These calculated values have been blurred a little, so none is exact.

The approximate r2SCAN meta-GGA vacancy formation energy for Va_Au-mediated Ag_Au diffusion in fcc Au is 0.6 eV.
Estimated vacancy formation energy for Ru migration by the vacancy mechanism in Ni (Fm-3m, fcc, on Ni's site, paired with a vacancy of Ni) (approximate r2SCAN meta-GGA): about 0.90 eV.
Density functional theory with approximate r2SCAN meta-GGA puts the vacancy formation energy for In migration by the vacancy mechanism in Au (Fm-3m, fcc, on Au's site, paired with a vacancy of Au) at about 0.61 eV.
In the case of Va_W-mediated Ag_W diffusion in bcc W, the vacancy formation energy from approximate r2SCAN meta-GGA is about 3.48 eV.
The table lists the approximate r2SCAN meta-GGA vacancy formation energy for Va_Ag-mediated Pd_Ag diffusion in fcc Ag as 0.49 eV.
In approximate r2SCAN meta-GGA, the vacancy formation energy associated with Va_Rh-mediated Mg_Rh diffusion in fcc Rh is about 1.71 eV.
Approximate r2SCAN meta-GGA puts the vacancy formation energy for Va_Ta-mediated Zr_Ta diffusion in bcc Ta at about 2.94 eV.
Here the vacancy formation energy for Va_Rh-mediated Au_Rh diffusion in fcc Rh is given by approximate r2SCAN meta-GGA as 1.04 eV.
Turning to Va_Rh-mediated Mg_Rh diffusion in fcc Rh, the approximate r2SCAN meta-GGA vacancy formation energy amounts to 1.97 eV.
When Va_Ni-mediated Al_Ni diffusion in fcc Ni is treated with approximate r2SCAN meta-GGA, the vacancy formation energy is about 1.9 eV.
At the approximate r2SCAN meta-GGA level, the vacancy formation energy for Va_Rh-mediated Ag_Rh diffusion in fcc Rh is about 1.84 eV.
The value we adopt for the approximate r2SCAN meta-GGA vacancy formation energy of Va_W-mediated Al_W diffusion in bcc W is 3.68 eV.
